Q: What does ML-r2SCAN give for Y8Ge3BiIr12 (P-62m)?
A: The Re ε_r at 633 nm wavelength is -0.7.

Q: What does ML-r2SCAN give for Hf4NbNi5Sn5 (R3m)?
A: The Re ε_r at 633 nm wavelength is 21.0.

Task: estimate the ML-r2SCAN result for Li4Zn2Co (R-3m).
Answer: Re ε_r at 633 nm wavelength -11.5

Q: What does ML-r2SCAN give for TaNbRhCu (Pmmm)?
A: The Re ε_r at 633 nm wavelength is -10.8.

Q: What does ML-r2SCAN give for ZrNiCoSi3 (I4/mmm)?
A: The Re ε_r at 633 nm wavelength is 4.7.

Task: estimate the ML-r2SCAN result for N4HfPt15 (P4/mmm).
Answer: Re ε_r at 633 nm wavelength -2.2

Q: What does ML-r2SCAN give for HfTiPdNi (F-43m)?
A: The Re ε_r at 633 nm wavelength is -1.8.

Q: What does ML-r2SCAN give for Hf6Au5Ga (P321)?
A: The Re ε_r at 633 nm wavelength is -2.4.

Task: estimate the ML-r2SCAN result for Pd3Nb5 (Cmmm).
Answer: Re ε_r at 633 nm wavelength -9.7

Q: What does ML-r2SCAN give for TbNiAsO (P4/nmm)?
A: The Re ε_r at 633 nm wavelength is 5.4.

Q: What does ML-r2SCAN give for Ni5SiSb (P4/mmm)?
A: The Re ε_r at 633 nm wavelength is -8.5.

Q: What does ML-r2SCAN give for MgPtSn2 (R-3m)?
A: The Re ε_r at 633 nm wavelength is -2.3.

Task: estimate the ML-r2SCAN result for Pt5CuP2 (Immm).
Answer: Re ε_r at 633 nm wavelength -0.9

Task: estimate the ML-r2SCAN result for Mg6Ge2N (Fm-3m).
Answer: Re ε_r at 633 nm wavelength 17.2

Q: What does ML-r2SCAN give for MgTa2Ir4 (Immm)?
A: The Re ε_r at 633 nm wavelength is 10.6.

Task: estimate the ML-r2SCAN result for LaRu (Cmcm).
Answer: Re ε_r at 633 nm wavelength 1.5